Output of a DFT surrogate for known or invented materials (not calculations).

ML-r2SCAN and r2SCAN+rVV10 predicts that orthorhombic ordered GeSb₀.₂₅As₁.₇₅ [Pmc2₁, No. 26] has an ε(0) of 14.2.